MnGa3O6 (C2/c) was studied in ML-r2SCAN+U, where its electron density of states mass equals 5.4 m_e.
RbKSnSe2S (C2/m) was studied in ML-r2SCAN+rVV10, where its electron density of states mass equals 0.48 m_e.